Neural-network predictions for possibly hypothetical materials

formula & space group & theory & remark & result \\
\hline
HfTi2O6 & No. 162 & ML-r²SCAN+U and HSE06 & - & high-frequency dielectric constant 5.25 \\
ErAu deposited on ZnO (0001) & - & ML-r²SCAN with HSE06 band edges & this method failed a lab check; 4f levels left out & electron injection barrier -0.52 eV \\
CuIn31O32 & No. 107 & ML-DFT-r2SCAN & - & hole eff. mass 4.0 m₀ \\
NiTm2S4 & No. 74 & ML-r²SCAN and PBEsol+U & - & high-frequency dielectric constant 7.89 \\